Surrogate-model predictions

formula, space group, case, method, remark, (+3/+2) triple donor level above the valence band [eV]
alpha-Al2O3, R-3c, Fe–F defect pair (Fe_Al–F_O), estimated HSE06, shallow levels aren't counted, 0.03